Formula; Symmetry; System; Theory; Remark; Result
Hg2SnSiAs4; I-4; -; ML-r2SCAN+rVV10; -; plasma frequency 0.79 eV
lanthanum zirconate (110)/BiGaO3 (100); -; -; ML-r2SCAN+rVV10 with HSE06 band edges; -; valence offset (film less substrate) -0.57 eV
HgSi32C32; #164; -; ML-r2SCAN; -; hole mass 0.83 m_e
lanthanum indate–Y0.5Bi0.5ScO3 heterointerface on a (001) Sr0.5Pb0.5SnO3 substrate; -; -; an ML model of a dielectric-dependent hybrid + spin-orbit coupling; this method failed a lab check; electron barrier from the first layer into the second -0.14 eV
Zn5SeS4 (120) surface; #82; -; ML-r2SCAN+rVV10; -; ionization potential 6.24 eV
GaAlP2; #115; P vacancy (V_P), at the defect's most favorable μ limit; ML-r2SCAN with HSE06 band edges; further charges may be stable; formation energy with Fermi level in mid gap 2.91 eV
ZnTe2; #58; Zn_Te + Te_Zn antisite pair, charge: 0; ML-r2SCAN; -; energy to exchange two nearby atoms 2.17 eV
Lu3Ag on amorphous ZrO2; -; -; ML-r2SCAN; a learned potential made the glass; unrelaxed work of separation 4.64 J/m²
Li2Cu2Te5As3Ir3 (31-1) surface; #15; -; ML-r2SCAN; -; surface energy 0.65 J/m2
Zn4TeS3; #160; Te antisite on the Zn site (Te_Zn); ML-HSE06; further charges may be stable; transition level above valence band (0/-1) 0.93 eV
Ca2TiO4; Fddd; -; ML-r2SCAN+rVV10; -; formation energy -3.37 eV/atom
LaZn5 on InP(001); -; -; ML-r2SCAN; -; interface energy -0.12 J/m²